Estimates only: a machine-learned model predicted what each named method would give, and no value below is a calculation or measurement. Some random noise has been added.

If surrogate r2SCAN is used for TiO2(100) (rutile structure) coated with Ir(001), with 2.5 atoms/nm² of N at the boundary (remark: not checked against measurements), the resulting relaxed work of separation (impurity left on the energetically preferred surface) is 0.63 J/m².
The surrogate r2SCAN+rVV10 prediction for the interfacial work of separation (both surfaces relaxed, impurity retained by the one that binds it more strongly) of a layer of Ir(111) on a substrate of B-type pentoxide-type Nb2O5(110) with 2.7 F atoms per square nanometre sandwiched between them (remark: this method failed a lab check: a work of adhesion's change between two substrates) is 1.2 J/m².
The incremental interstitial binding energy that surrogate HSE06 assigns to F at an interstitial site bound to a dopant-vacancy complex of composition PV in germanium (remark: all defects neutral) is about 1.4 eV.
System: a substitutional In atom placed at the PdSi-on-SiGe(110) interface (remark: an idealized interface); functional: surrogate r2SCAN; segregation energy (negative when the best interface site is more stable than a site inside the semiconductor): about -1.71 eV.
